Rough figures, taken from calculations and perturbed at random

2H-WSe2, P atom occupying a Se site beside Mo on the W site
functional: approximate HSE06
pair binding energy for a Fermi level at the conduction band's bottom: 0.12 eV

TiO2 (P42/mnm), interstitial Sb atom with charge +5, rutile
functional: approximate r2SCAN
remark: r2SCAN's barrier changed by -0.58 eV from the smaller supercell to the larger, so it may not be converged in the cell's size
migration barrier (within the (0 0 1) plane): 1.84 eV

bixbyite In2O3, 1NN complex of a single Al atom replacing In with a single N atom replacing O
functional: approximate HSE06
+1/0 level below the conduction band minimum: 0.84 eV

monoclinic ZrO2, Ge in place of one Zr atom beside a C_O substitution
functional: approximate HSE06
remark: the host may rearrange around C_O–Ge_Zr(+6); C_O–Ge_Zr(+6) may not be converged
ε(+6/+4) referenced to the valence band edge: 2.12 eV

Hf0.5Zr0.5O2 in hafnia's polar orthorhombic form, with Hf and Zr in alternate (001) planes, Al on Zr's site next to Mg on Hf's site
functional: approximate HSE06
remark: Al_Zr–Mg_Hf can rearrange into a lower defect
complex binding energy, Al_Zr(-1) + Mg_Hf(-2) → Al_Zr–Mg_Hf(-3): -0.28 eV

InGaAs2 (P-4m2), Mn(i) [+2], ordered zinc-blende, unpaired electrons: 5
functional: approximate HSE06
energy barrier for diffusion (excluding formation) (within the (0 0 1) plane): 0.95 eV

ZrSiO4 (I41/amd), S_i in the -2 charge state, zircon-type
functional: approximate r2SCAN
remark: In r2SCAN a form with the displaced host atom further from the guest, or the host further rearranged, lies up to 0.7 eV below the lowest compact form
rate-limiting migration barrier (along [0 0 1]): 0.3 eV

C (Fd-3m), C vacancy beside a Ge_C substitution
functional: approximate HSE06
complex binding energy for total charge 0: 5.78 eV

monoclinic HfO2, Al at a site normally held by Hf paired with a single Y atom replacing Hf at nearest-neighbour distance
functional: approximate HSE06
remark: the host may rearrange around Al_Hf–Y_Hf(0)
transition level above valence band (0/-2): 1.55 eV

zinc-blende GaAs, Cu on Ga's site next to a vacancy of As
functional: approximate HSE06
remark: the host may rearrange around Cu_Ga–v_As(-3); v_As can rearrange into a lower defect
binding energy at E_F = the conduction band's bottom: 0.35 eV

zinc-blende GaP, nearest-neighbor pair of silicon on the gallium site and cadmium in place of one gallium atom
functional: approximate HSE06
complex binding energy for total charge 0: 0.82 eV

rutile SnO2, Cr interstitial in the +3 charge state, unpaired electrons: 3
functional: approximate HSE06
remark: By the program's test, r2SCAN's top is a crossing of two electronic states, and not a smooth saddle
kinetic barrier to long-range diffusion (along [0 0 1]): 2.2 eV